At the ML-HSE level, a (001)-oriented surface of SrYAgTe3 [Cmcm, No. 63] (from the bulk band edges) shows an IP of 5.03 eV.
At the ML-HSE level, ReSiC8Cl2O8 [C2] shows a high-frequency dielectric constant of 2.76.
According to ML-r²SCAN+rVV10, ZnGa2O4(100) (Fd-3m)/GeF2(101) (P212121) (remark: this method failed a lab check) has a separation work of 1.33 J m⁻².
At the ML-r²SCAN+rVV10 level, Ba3InBi3 [Cmce, No. 64] shows an effective mass of holes of 0.45 mₑ.
According to ML-r²SCAN+rVV10 with HSE06 band edges, Sb(0001) on scheelite-structured BaWO4(001) has an electron barrier height of 2.57 eV.
According to ML-r²SCAN, a dilute Ga solute in manganese [I-43m, No. 217] has a solution enthalpy referenced to the pure solute element of -0.76 eV.
According to ML-r²SCAN+rVV10, BN(0001) (P63/mmc)/ZrO2(001) (P42/nmc) (remark: this method failed a lab check) has a separation work of 0.35 J m⁻².
According to ML-r²SCAN+rVV10, Cd2SiSeS5 [Pa-3, No. 205] has a Tr(κ_L)/3 of the isotopically pure material at 300 K (BTE, r2SCAN functional) of 0.99 W m⁻¹ K⁻¹.
At the ML-r²SCAN level, MnTi4O10 [I41/a, No. 88] shows a low-frequency dielectric constant of 51.7.
According to ML-r²SCAN, a (01-18)-oriented surface of Zr4BN3 [R-3m, No. 166] has an O adsorption energy (r2SCAN) of -1.94 eV.
At the ML-HSE level, Se_P in Cu4SnP10 [R3m, No. 160] (remark: further charges may be stable) shows a (0/+) CTL above the VBM of 1.01 eV.
According to ML-r²SCAN, Sr13Cd2Ge6As16 [C2/c, No. 15] has a r2SCAN electronic dielectric constant of 9.8.